Surrogate-model predictions

crystal; symmetry; system; theory; rate-limiting migration barrier [eV]
SiC; P63mc; O hopping via vacancies, 4H, on C's site, paired with a vacancy of C, charge -2; estimated HSE06; 3.87